Machine-learning estimates, not calculations

ML-r²SCAN+rVV10 run on Os(0001) on NbB(111) (CrB structure) (remark: this method has passed no lab check, and failed one on pairs that react) finished: work of separation = 5.3 J/m²
ML-r²SCAN+rVV10 run on Hf₅Te₄(110) grown on MgPd(111) finished: work of separation = 1.6 J/m²